# Properties predicted by machine learning for possibly hypothetical materials

We ran ML-r²SCAN on CaCuPt<sub>6</sub> in P4/mmm and found that its imaginary part of the interband dielectric function at 0.5 eV is 92.

When Sr<sub>3</sub>Al<sub>4</sub>Sn<sub>4</sub> in C2/m is calculated with ML-r²SCAN, the imaginary part of the interband dielectric function at 0.5 eV is 29.4.

We ran ML-r²SCAN on Sr<sub>3</sub>Rh<sub>4</sub> in Immm and found that its imaginary part of the interband dielectric function at 0.5 eV is 25.4.

We ran ML-r²SCAN on Sc<sub>2</sub>CaZrP<sub>4</sub> in Cmmm and found that its imaginary part of the interband dielectric function at 0.5 eV is 2.10.

When HfPtZn<sub>4</sub> in P6/mmm is calculated with ML-r²SCAN, the imaginary part of the interband dielectric function at 0.5 eV is 48.

When Li<sub>5</sub>Ga<sub>15</sub>Pd<sub>3</sub>Pt<sub>6</sub> in C2/m is calculated with ML-r²SCAN, the imaginary part of the interband dielectric function at 0.5 eV is 96.

When Mg<sub>8</sub>RhGe<sub>2</sub> in C2/m is calculated with ML-r²SCAN, the imaginary part of the interband dielectric function at 0.5 eV is 32.3.

When GdRu<sub>2</sub>Zn<sub>2</sub> in I4/mmm is calculated with ML-r²SCAN, the imaginary part of the interband dielectric function at 0.5 eV is 44.9.

We ran ML-r²SCAN on BaTi3Cr3Co3 in I4/mmm and found that its imaginary part of the interband dielectric function at 0.5 eV is 44.5.

When Ca<sub>3</sub>La<sub>7</sub>Zn<sub>2</sub>In<sub>4</sub> in Immm is calculated with ML-r²SCAN, the imaginary part of the interband dielectric function at 0.5 eV is 51.

We ran ML-r²SCAN on LiCr<sub>2</sub>Fe<sub>4</sub>Ir<sub>6</sub>Ru<sub>2</sub> in P3m1 and found that its imaginary part of the interband dielectric function at 0.5 eV is 96.

We ran ML-r²SCAN on Zr<sub>3</sub>Sc<sub>9</sub>Ag<sub>16</sub>Sb<sub>8</sub> in P4/m and found that its imaginary part of the interband dielectric function at 0.5 eV is 38.6.

We ran ML-r²SCAN on Ni<sub>3</sub>Ge in C2/m and found that its imaginary part of the interband dielectric function at 0.5 eV is 70.

When U<sub>2</sub>Al<sub>10</sub>GaNi<sub>4</sub> in Fm-3m is calculated with ML-r²SCAN, the imaginary part of the interband dielectric function at 0.5 eV is 58.

We ran ML-r²SCAN on BaIn<sub>4</sub>Sn<sub>3</sub> in P4/mmm and found that its imaginary part of the interband dielectric function at 0.5 eV is 57.

We ran ML-r²SCAN on La<sub>2</sub>NbPd<sub>3</sub>Si<sub>4</sub> in P-4m2 and found that its imaginary part of the interband dielectric function at 0.5 eV is 42.9.

When Mo<sub>3</sub>Mn<sub>8</sub>Si<sub>8</sub> in Pnma is calculated with ML-r²SCAN, the imaginary part of the interband dielectric function at 0.5 eV is 66.

When Zr<sub>2</sub>RuSi<sub>3</sub> in Imm2 is calculated with ML-r²SCAN, the imaginary part of the interband dielectric function at 0.5 eV is 61.

We ran ML-r²SCAN on ScSnCu<sub>10</sub> in Pmmm and found that its imaginary part of the interband dielectric function at 0.5 eV is 121.

When Y<sub>5</sub>MgIr<sub>2</sub> in C2/m is calculated with ML-r²SCAN, the imaginary part of the interband dielectric function at 0.5 eV is 68.

We ran ML-r²SCAN on TiZr<sub>2</sub>Al in P4/mmm and found that its imaginary part of the interband dielectric function at 0.5 eV is 66.

We ran ML-r²SCAN on hexagonal Pb₃Tl₃Zr₅MgDy in P6₃/mcm, no. 193 and found that its imaginary part of the interband dielectric function at 0.5 eV is 46.

We ran ML-r²SCAN on Hf2Zn6NiB3 in Pmmm and found that its imaginary part of the interband dielectric function at 0.5 eV is 55.

We ran ML-r2SCAN+rVV10 on Sr<sub>8</sub>AgRu<sub>4</sub>N<sub>7</sub> in P-6 and found that its imaginary part of the interband dielectric function at 0.5 eV is 18.3.

When Ta<sub>3</sub>Mg<sub>3</sub>PdCuAu in P-6 is calculated with ML-r²SCAN, the imaginary part of the interband dielectric function at 0.5 eV is 70.

We ran ML-r²SCAN on MnCu<sub>7</sub> in Fm-3m and found that its imaginary part of the interband dielectric function at 0.5 eV is 98.

When Nb<sub>2</sub>NIn in P4/mmm is calculated with ML-r²SCAN, the imaginary part of the interband dielectric function at 0.5 eV is 40.1.

We ran ML-r²SCAN on Ba<sub>2</sub>Ag<sub>3</sub>InMo<sub>4</sub> in P-4m2 and found that its imaginary part of the interband dielectric function at 0.5 eV is 52.

When Ba<sub>3</sub>Rh<sub>4</sub>Cu<sub>4</sub> in Immm is calculated with ML-r²SCAN, the imaginary part of the interband dielectric function at 0.5 eV is 39.8.

We ran ML-r²SCAN on SiPd<sub>2</sub>O<sub>3</sub> in P-3m1 and found that its imaginary part of the interband dielectric function at 0.5 eV is 14.2.

When Ta2Pd9S in P4/mmm is calculated with ML-r²SCAN, the imaginary part of the interband dielectric function at 0.5 eV is 31.4.

When Y6Ir2Ge in Immm is calculated with ML-r²SCAN, the imaginary part of the interband dielectric function at 0.5 eV is 55.